Approximate values from a learned model for known or invented materials

According to ML-r2SCAN meta-GGA, Ru8Zn2Se (P4/mmm) has an ωp of 4.32 eV.
At the ML-r2SCAN meta-GGA level, Zn2MgSr5 (No. 140) shows an ωp of 2.39 eV.
At the ML-r2SCAN meta-GGA level, Ga3RuCa3 (No. 12) shows an ωp of 2.66 eV.
According to ML-r2SCAN meta-GGA, NiAg2As2Pd (No. 107) has an ωp of 5.08 eV.
At the ML-r2SCAN meta-GGA level, Rh8MnTiMg6 (No. 229) shows an ωp of 4.59 eV.
At the ML-r2SCAN meta-GGA level, SnNiScSr (No. 216) shows an ωp of 3.88 eV.
According to ML-r2SCAN meta-GGA, Y2Ti2Mn3Co2B4W3 (No. 38) has an ωp of 1.88 eV.
At the ML-r2SCAN meta-GGA level, AuPdNi6In4Al2 (No. 12) shows an ωp of 5.21 eV.
According to ML-r2SCAN meta-GGA, Sr6PdAu (R-3) has an ωp of 2.27 eV.
According to ML-r2SCAN+rVV10, InPtRhSb (No. 51) has an ωp of 4.96 eV.
At the ML-r2SCAN meta-GGA level, BaPdZnSi2 (P4/mmm) shows an ωp of 4.46 eV.
According to ML-r2SCAN meta-GGA, Ca6OS (R-3) has an ωp of 2.49 eV.